Machine-learning estimates for possibly hypothetical materials

Calculations on AlAs1−xSbx (x = 0.25)/Al0.125Ga0.875As0.625Sb0.375 on a (001) GaSb substrate with ML-HSE06 with spin–orbit coupling (remark: this method failed a lab check) yield an electron barrier from the first layer into the second of -0.35 eV.
With ML-HSE06 with spin–orbit coupling, we obtain for In0.875Al0.125P/Hg0.125Zn0.6875Cd0.0625Mg0.125S0.9375Se0.0625 on GaAs0.25Sb0.75(001) (remark: this method failed a lab check) an electron barrier from the first layer into the second of -0.06 eV.
With ML-HSE06 with spin–orbit coupling, we obtain for InAs/In0.4375Al0.5625As0.1875Sb0.8125 on a (110) InP substrate (remark: this method failed a lab check) an electron barrier from the first layer into the second of 0.84 eV.
Calculations on InAs1−xSbx (x = 0.25)/AlP on a (001) InAs substrate with ML-HSE06 with spin–orbit coupling (remark: this method failed a lab check) yield an electron barrier from the first layer into the second of 0.38 eV.
Calculations on In0.5625Al0.4375As/InP on GaSb(001) with ML-HSE06 with spin–orbit coupling (remark: this method failed a lab check) yield an electron barrier from the first layer into the second of -0.07 eV.
With ML-HSE06 with spin–orbit coupling, we obtain for Si1−xGex (x = 0.15625)/Ge on a (110) GaAs substrate (remark: this method failed a lab check) an electron barrier from the first layer into the second of 0.37 eV.
With ML-HSE06 with spin–orbit coupling, we obtain for InAs1−xPx (x = 0.875)/Hg0.3125Cd0.5Mg0.1875S0.875Se0.125 on a (001) GaSb substrate (remark: this method failed a lab check) an electron barrier from the first layer into the second of -0.16 eV.
With ML-HSE06 with spin–orbit coupling, we obtain for In0.625Al0.0625Ga0.3125P/InxGa1−xAs (x = 0.375) on a (001) Al0.875Ga0.125As substrate (remark: this method failed a lab check) an electron barrier from the first layer into the second of -0.42 eV.